Properties predicted by machine learning for materials that may not exist (not simulated directly):

Calculations on melt-quenched amorphous Ta18Ti6Si14B62 with ML-DFT-r2SCAN (remark: a learned potential made the glass) yield a formation energy per atom (E_form) of -0.20 eV per atom.
With ML-DFT-r2SCAN, we obtain for Co2PdAuF6 in P-1 a B0 of 62 GPa.
Calculations on the Dy(0001)/YbHg(110) interface with ML-r²SCAN+rVV10 (remark: this method failed a lab check) yield a W_sep of 2.12 J m-2.
Calculations on Ba2OTe(001)/ZnO(11-20), coincidence cell 2 with ML-r²SCAN+rVV10 with HSE06 band edges yield a valence band offset Ev(Ba2OTe) − Ev(ZnO) of 1.33 eV.
With an ML model of a learned potential, we obtain for amorphous Ge89La11 oxynitride with 30% N a specific mass of 4.25 g/cm3.
Calculations on a Sb(0001) coating on TiSi(001) with ML-r²SCAN+rVV10 (remark: this method failed a lab check) yield a W_sep of 0.98 J m-2.
With ML-DFT-HSE06, we obtain for an In-on-Al substitution (In_Al) in Sr3AlSb3 in Cmce (remark: further charges may be stable) an acceptor ionization energy (0/-1) of 1.19 eV.
Calculations on Sc4GeN2 in Cmcm with ML-DFT-r2SCAN yield a room-temperature resistivity of 48 uOhm cm.
Calculations on Sr vacancy in SrGeTeO6 in P312 (in the growth that favours it most) with ML-r²SCAN with HSE06 band edges (remark: further charges may be stable) yield an energy of defect formation with the Fermi level at the gap centre of 3.64 eV.
Calculations on a Na0.5Ag0.5NbO3/NaSbO3 heterostructure, (001) orientation, at the in-plane lattice constant of NdGaO3 with an ML model of a dielectric-dependent hybrid + SOC (remark: this method failed a lab check) yield a conduction band offset Ec(NaSbO3) − Ec(Na0.5Ag0.5NbO3) of -0.44 eV.
With ML-r²SCAN with HSE06 band edges, we obtain for a H interstitial (H_i) in germanium carbide (GeC) in F-43m (in the growth limit that most favours this defect) (remark: further charges may be stable) an energy of defect formation with the Fermi level at the gap centre of 2.66 eV.
With ML-DD-r²SCANH with spin-orbit coupling, we obtain for Ca3Al2Ge3Se12 in Ia-3d a predicted bandgap energy of 2.02 eV.
Calculations on H dissolved in Ni at 400 K with ML-DFT-r2SCAN yield an intergranular segregation free energy of -0.32 eV.
With ML-r²SCAN+rVV10, we obtain for LiInH28C26N6 in P21/c a formation energy per atom of -0.04 eV per atom.
Calculations on amorphous Ti51La49 oxide with ML-r²SCAN+rVV10 (remark: a learned potential made the glass) yield a formation energy per atom (E_form) of -3.61 eV per atom.
With ML-r²SCAN+rVV10, we obtain for C14H12MnN2O4S in P-1 a mh* of 20.8 m_e.
With ML-r²SCAN+rVV10, we obtain for PaCl4F in I4/m (remark: without LO-TO splitting) a highest optical phonon frequency at Γ of 419 cm⁻¹.
Calculations on KNaTa2O6 in Amm2 with ML-DFT-HSE06 yield a predicted bandgap energy of 3.60 eV.
With ML-r²SCAN+rVV10, we obtain for Pm-3m Ba3SnO(110) on R-3m NiCl2(0001) (remark: this method failed a lab check) a W_sep of 0.98 J m-2.
With ML-r²SCAN+rVV10 with HSE06 band edges, we obtain for antisite As on the Se sublattice (As_Se) in Hf3Zr3As4Se18 in Pmmn (in the growth limit that most favours this defect) (remark: further charges may be stable) an energy of defect formation with the Fermi level at the gap centre of 0.90 eV.
With ML-DFT-r2SCAN, we obtain for the (001) surface of Nb10V5Zn5Ge12 in P21 a work function φ of 4.27 eV.
With ML-DFT-r2SCAN, we obtain for BeGe2Si3As2 in P-4m2 (temperature: 300) a lattice contribution to the thermal conductivity at 300 K (directional average, single isotope per element, r2SCAN + BTE) of 103 W/mK.
Calculations on a F-on-O substitution (F_O) in SrCuSbOSe2 in P2_1/m with ML-DFT-HSE06 (remark: further charges may be stable) yield a transition level ε(+1/0) measured from the VBM of 1.22 eV.
Calculations on MoPd2 in Immm with ML-DFT-r2SCAN yield a room-temperature resistivity of 13.7 uOhm cm.
With ML-r²SCAN+rVV10, we obtain for Cs3OF in C2/c a predicted bandgap energy of 1.60 eV.
With ML-r²SCAN+rVV10, we obtain for melt-quenched amorphous Al0.53La0.36Si0.11O0.778N0.518 (remark: a learned potential made the glass) a gravimetric density of 4.59 g/cm3.
Calculations on Bi(0001) on ThO2(110) (fluorite structure) with ML-r²SCAN+rVV10 with HSE06 band edges yield an n-type Schottky barrier height of 4.27 eV.
With ML-DFT-HSE06, we obtain for LiSrN in Pnma a high-frequency dielectric constant of 5.38.
With ML-DFT-r2SCAN, we obtain for LaLuSiO5 in P2_1/c a conduction-band effective mass of 2.37 m_e.
Calculations on Ti3Ge3P6W8 in P6_3/mcm with ML-r²SCAN, quasi-harmonic to first order yield a mean linear thermal expansion coefficient at 300 K from r2SCAN of 7.3 10⁻⁶/K.
Calculations on the NbCr2/InP(110) interface with ML-DFT-r2SCAN yield an interfacial energy of 0.36 J m-2.
With ML-r²SCAN+rVV10, we obtain for Mg11H12N2O9 in P-1 a conduction-band effective mass of 0.59 m_e.